Estimates, from a fitted model

# ML-estimated atomic volume [Å³ per atom]
EuTb$_2$, 39
NaCaFeH$_2$OF$_6$ (P2$_1$/c, no. 14), 11.6
RbCaFeH$_2$OF$_6$, 13.4
KGeC2O4F, 15.2
ErCuGe, 18.3
Ca$_3$InO$_3$, 17.1
KBiO, 26
CaBa$_2$H$_{13}$N$_3$, 11.7
Sr2NbMo3NO9, 12.4
Ti$_{0.05}$Nb$_3$Sb$_{0.95}$, 18.2
Na$_3$ICoC$_2$O$_6$, 15.1
GaH$_4$C$_6$S$_2$OCl$_4$, 17.2
Rb$_4$BaNb$_2$O$_8$ (Ibam, no. 72), 20
SnH$_8$C$_4$O$_2$F$_2$, 10.0
Rb$_6$Mo$_4$S$_2$O$_{21}$, 17.2
Li$_7$EuGe$_8$, 18.6
K$_2$BiBr$_6$ (I4$_1$/amd, no. 141), 35
In1.2Tl1.8Ag7, 19.2
Na$_2$MoC$_2$S$_5$O$_4$, 19.4
NaAlCCl4O, 26
MnCo$_4$Si$_3$, 11.2
Ge$_7$H$_{10}$Si$_2$Se$_{12}$N$_3$, 20
F7Ge2Rb3, 19.8
Yb$_2$B$_8$Ru$_7$, 11.3